Formula, Space group, Case, Functional, Migration barrier [eV]
Sm2O2(CN2), P-3m1, "O migration by the vacancy mechanism, charge: -2, path: the easiest", ML-r2SCAN on a learned potential's paths, 0.6